| crystal | space group | method | shear modulus [GPa] |
|---|---|---|---|
| Ga2Co2Sb2TeIr | P-3m1, no. 164 | ML-r2SCAN | 32.7 |
| intermetallic V2RhPt8 | C2/m, no. 12 | ML-r2SCAN | 102 |
| Nb2Cu3Te3S3 | Pmm2, no. 25 | ML-r²SCAN+D4 | 20.1 |
| Sb3AsSe3 | R3m, no. 160 | ML-r²SCAN+rVV10 | 21.6 |
| intermetallic Mn2Pd6Cu | Immm, no. 71 | ML-r2SCAN | 56 |
| V11Al | Immm | ML-r2SCAN | 46.8 |
| La3Be2P4N11 | P4bm, no. 100 | ML-r2SCAN | 99 |
| calcium hafnium tantalum oxide (CaHf2TaO6) | P-1, no. 2 | ML-r2SCAN | 75 |
| Al6AsSe2S3 | C2/m, no. 12 | ML-r2SCAN | 16.5 |
| K6LaBiH9PdAu3 | F-43m | ML-r2SCAN | 11.3 |
| Ag2HgSiSeS3 | Cm, no. 8 | ML-r²SCAN+rVV10 | 14.7 |
| Zr2Sc5TaN7 | I-4m2 | ML-r2SCAN | 163 |
| GeSbSe | Pnna, no. 52 | ML-r²SCAN+D4 | 12.9 |
| hafnium titanium tin hydride (Hf4TiSnH2) | P-6m2, no. 187 | ML-r2SCAN | 61 |
| yttrium tin selenide (Y2SnSe4) | R-3m, no. 166 | ML-r²SCAN+rVV10 | 17.6 |
| BiRbF7 | Imma | ML-r²SCAN+rVV10 | 8.3 |